Q: What does ML-r²SCAN shifted to the HSE06 gap give for Nb10SrSiO19 in P63, No. 173?
A: The ordinary refractive index at 589 nm is 3.20.

Task: estimate the ML-r²SCAN shifted to the HSE06 gap result for YRbFr2F6 in P-3, No. 147.
Answer: ordinary refractive index at 589 nm 1.50

Task: estimate the ML-r²SCAN shifted to the HSE06 gap result for Na2NbTaN4 in P41.
Answer: ordinary refractive index at 589 nm 2.85

Task: estimate the ML-r²SCAN shifted to the HSE06 gap result for BaZnAsH in P3m1.
Answer: ordinary refractive index at 589 nm 3.79

Task: estimate the ML-r²SCAN+rVV10 shifted to the HSE06 gap result for SbH4TlCl4 in I41/a, No. 88.
Answer: ordinary refractive index at 589 nm 2.02

Q: What does ML-r²SCAN shifted to the HSE06 gap give for RuRaO5 in R-3c, No. 167?
A: The ordinary refractive index at 589 nm is 2.78.

Task: estimate the ML-r²SCAN shifted to the HSE06 gap result for AgIn3Cr2O14H6 in R-3m, No. 166.
Answer: ordinary refractive index at 589 nm 2.02

Q: What does ML-r²SCAN shifted to the HSE06 gap give for Nb2Sr3S8 in R-3m, No. 166?
A: The ordinary refractive index at 589 nm is 2.63.

Task: estimate the ML-r²SCAN+rVV10 shifted to the HSE06 gap result for Au3Rb3P2 in R-3m, No. 166.
Answer: ordinary refractive index at 589 nm 3.51

Q: What does ML-r²SCAN+U shifted to the HSE06 gap give for Co2HgF6 in P42/mnm, No. 136?
A: The ordinary refractive index at 589 nm is 1.64.

Q: What does ML-r²SCAN shifted to the HSE06 gap give for AgVF6 in R-3m?
A: The ordinary refractive index at 589 nm is 2.03.

Q: What does ML-r²SCAN+rVV10 shifted to the HSE06 gap give for CeKS4 in P4/nbm, No. 125?
A: The ordinary refractive index at 589 nm is 2.45.

Task: estimate the ML-r²SCAN shifted to the HSE06 gap result for NaCu4V3O12 in I-42d.
Answer: ordinary refractive index at 589 nm 2.19

Q: What does ML-r²SCAN shifted to the HSE06 gap give for Cs2Mg2W3O12 in P3?
A: The ordinary refractive index at 589 nm is 1.79.

Task: estimate the ML-r²SCAN shifted to the HSE06 gap result for Ta2Sr2PbO9 in I4/mmm, No. 139.
Answer: ordinary refractive index at 589 nm 2.17

Task: estimate the ML-r²SCAN shifted to the HSE06 gap + SOC result for Li2TeI6 in P-31m.
Answer: ordinary refractive index at 589 nm 3.61